1. P₃GaZn₄ (101) (space group I4/mmm): an ML model of the study of adsorption in HSE06+D4 (starting from r2SCAN's structures) ΔE_ads of F (HSE06-D4) -0.7 eV
2. amorphous S₃₈Te₆₂: ML-r2SCAN+rVV10 (remark: a learned potential made the glass) per-atom formation energy 0.1 eV per atom
3. RbScS2 (space group R-3m): ML-r2SCAN+rVV10, quasi-harmonic to first order average linear CTE at 300 K (r2SCAN) 15 ×10⁻⁶ K⁻¹
4. Sc₄TaSe₂S₃ (11-20) (space group P6/m): ML-r2SCAN+D4 surface energy γ 1.0 J m-2